film of cubic CsAu(110) on cubic SrTiO3(110); ML-r2SCAN+rVV10 (remark: this method failed a lab check); work of separation 0.65 J/m²
ZrPd2Zn in #123; ML-r²SCAN; plasma frequency 5.42 eV
C14H12Lu2O4 in #14; ML-r2SCAN+rVV10; hole mass 5.8 m_e
Ba6Sr2UAu2O14 in P21; ML-r²SCAN; electronic permittivity by r2SCAN 4.15
lithium selenide in #109, Br_Se center; ML-r2SCAN with HSE06 band edges (remark: further charges may be stable); transition level above valence band (+1/0) 3.61 eV
In(101) on N-ended MoN(11−20) (δ-MoN structure); ML-r2SCAN+rVV10 (remark: this method failed a lab check); work of separation 0.84 J/m²
IrIn2 in Cmcm; ML-r²SCAN; mean linear thermal expansion at 300 K 11.3 ppm/K
HfGe2 on Si(111); ML-r²SCAN; interface energy 0.72 J/m²